Surrogate-model predictions

With surrogate r²SCAN+rVV10, we obtain for Pm-3m LuPd(100) on Fm-3m NbN(100) a work of separation (WoS) of 2.7 J/m2. With surrogate r²SCAN+rVV10, we obtain for Pm-3m LaZn(110) on R-3m Y2C(10-14) a work of separation (WoS) of 1.5 J/m2. With surrogate r²SCAN+rVV10, we obtain for BiOF(001)/InP(100) a work of separation (WoS) of 0.5 J/m2. Calculations on P4/mmm MnAl(001) on P213 CoSi(100) with surrogate r²SCAN+rVV10 yield a work of separation (WoS) of 3.9 J/m2. Calculations on Co2Al9(001)/CoPt(001) with surrogate r²SCAN+rVV10 yield a work of separation (WoS) of 5.8 J/m2. With surrogate r²SCAN+rVV10, we obtain for Cmcm Sr3Sn2O7(100) on F-43m CdS(110) a work of separation (WoS) of 0.6 J/m2. With surrogate r²SCAN+rVV10, we obtain for Ti5Se4(110)/CaSe(100) (remark: this method failed a lab check: work of separation) a work of separation (WoS) of 0.5 J/m2. With surrogate r²SCAN+rVV10, we obtain for the interface between Sr(001) and layered boron nitride-structured BN(0001) (remark: this method failed its lab check) an interfacial cleavage energy of 0.3 J/m2. With surrogate r²SCAN+rVV10, we obtain for Cmcm YSi(111) on P-3m1 CaMg2Bi2(10-11) (remark: this method failed a lab check: work of separation) a work of separation (WoS) of 1 J/m2. Calculations on YMg(110)/Bi2Te2Se(0001) with surrogate r²SCAN+rVV10 (remark: this method failed a lab check: work of separation) yield a work of separation (WoS) of 1.6 J/m2. With surrogate r²SCAN+rVV10, we obtain for P-6m2 TaN(10-10) on Cmcm HfSi2(010) a work of separation (WoS) of 2.9 J/m2. Calculations on NbB(010)/Nb5Se4(110) with surrogate r²SCAN+rVV10 yield a work of separation (WoS) of 2.8 J/m2.